Surrogate-model predictions

| crystal | symmetry | case | functional | remark | (0/+1) charge transition level above the VBM [eV] |
|---|---|---|---|---|---|
| alpha-quartz germanium(IV) oxide | No. 152 | Al-Be pair (Al_{Ge}–Be_{Ge}) | surrogate HSE06 hybrid DFT | shallow levels aren't counted | 0.79 |